A fitted model's guesses for real and hypothetical materials (not first-principles results).

[ML-r2SCAN meta-GGA] Li7SbO6 [R3]: ΔE(VB1–VB2) = 0.01 eV
[ML-r2SCAN meta-GGA] zinc beryllium oxide ZnBeO2 [I-42d, No. 122]: ΔE(VB1–VB2) = 0.07 eV
[ML-r2SCAN+rVV10] Sn9H11N3O2S [P-1, No. 2]: ΔE(VB1–VB2) = 0.20 eV
[ML-r2SCAN meta-GGA] NaTlSnF6 [P-31c]: ΔE(VB1–VB2) = 0.29 eV
[ML-r2SCAN+rVV10] Y4TeAs2S2 [P2/c, No. 13]: ΔE(VB1–VB2) = 0.21 eV
[ML-r2SCAN meta-GGA] calcium beryllium zirconium nitride CaBeZr2N4 [Cmcm, No. 63]: ΔE(VB1–VB2) = 0.01 eV
[ML-r2SCAN meta-GGA] CsMg2As3O10 [Pbcn, No. 60]: ΔE(VB1–VB2) = 0.00 eV
[ML-r2SCAN+rVV10] rubidium niobium bromide RbNb4Br11 [R-3m, No. 166]: ΔE(VB1–VB2) = 0.40 eV
[ML-r2SCAN meta-GGA] strontium lanthanum scandium oxide Sr2LaScO5 [C2, No. 5]: ΔE(VB1–VB2) = 0.02 eV
[ML-r2SCAN+rVV10] CsZr2Tl3Ag4Te8 [P-3m1, No. 164]: ΔE(VB1–VB2) = 0.16 eV
[ML-r2SCAN+rVV10] C18H22Br4N10O3Re2 [C2/m, No. 12]: ΔE(VB1–VB2) = 0.01 eV
[ML-r2SCAN meta-GGA] La(SeO4)Cl [C2/m]: ΔE(VB1–VB2) = 0.19 eV
[ML-r2SCAN+rVV10] Ag2HgSnTeS3 [Cm]: ΔE(VB1–VB2) = 0.10 eV
[ML-r2SCAN meta-GGA] Sr3Sc2TeO9 [P63mc, No. 186]: ΔE(VB1–VB2) = 0.01 eV
[ML-r2SCAN+rVV10] potassium hafnium sulfide K2HfS3 [Cmcm, No. 63]: ΔE(VB1–VB2) = 0.18 eV
[ML-r2SCAN+rVV10] B14H30Ta2O14 [P-1, No. 2]: ΔE(VB1–VB2) = 0.74 eV
[ML-r2SCAN meta-GGA] strontium lead gallium oxide SrPbGa4O8 [Imm2, No. 44]: ΔE(VB1–VB2) = 0.16 eV
[ML-r2SCAN meta-GGA] RbKTe2O7 [C2, No. 5]: ΔE(VB1–VB2) = 0.11 eV
[ML-r2SCAN meta-GGA] francium manganese oxide FrMnO4 [Pnma, No. 62]: ΔE(VB1–VB2) = 0.00 eV
[ML-r2SCAN meta-GGA] K3NaMo2O8 [P-3m1]: ΔE(VB1–VB2) = 0.00 eV
[ML-r2SCAN meta-GGA] LaYO2(WN2) [Aem2]: ΔE(VB1–VB2) = 0.43 eV
[ML-r2SCAN+rVV10] sodium barium antimonide Na4BaSb2 [R-3m, No. 166]: ΔE(VB1–VB2) = 0.00 eV
[ML-r2SCAN meta-GGA] lithium strontium tin selenide Li2SrSnSe4 [I-42m, No. 121]: ΔE(VB1–VB2) = 0.43 eV
[ML-r2SCAN meta-GGA] KSi2(AsO4)3 [R-3c, No. 167]: ΔE(VB1–VB2) = 0.00 eV